Compound & Space group & System & Theory & Remark & Result \\
\hline
Si$_{3}$Sb/a-ZrO$_{2}$ gate stack & - & - & ML-r2SCAN & a learned potential made the glass & unrelaxed work of adhesion 1.38 J/m2 \\
CoSn$_{2}$ on ZnS (110) & - & - & ML-r2SCAN & - & specific interface energy γ$_{i}$ 0.73 J/m2 \\
Cs$_{4}$CdF$_{6}$ & No. 167 & F vacancy migration, ion charge: -1, path: the easiest & ML-HSE06 on a learned potential's paths & - & barrier height for migration 0.21 eV \\
RbSn$_{3}$As$_{3}$ & No. 62 & - & ML-r2SCAN & - & ε$_{∞}$ (r2SCAN) 11.1 \\
non-crystalline TiO$_{2}$–SiO$_{2}$–Al$_{2}$O$_{3}$ (42.8 mol% TiO$_{2}$, 41.6 mol% SiO$_{2}$, 15.6 mol% Al$_{2}$O$_{3}$) & - & - & ML-r2SCAN & a learned potential made the glass & energy of formation per atom -3.01 eV/atom \\
Zr$_{3}$PtC & No. 221 & (1 1 1) facet & ML-LDA & - & work function Φ 4.46 eV \\
Gd2CrZnAs2O2 & P-4m2 & - & ML-r2SCAN & - & Drude plasma frequency 2.18 eV \\
Ti$_{4}$Ru$_{3}$Pd & No. 166 & - & ML-r2SCAN & - & formation enthalpy -0.68 eV/atom \\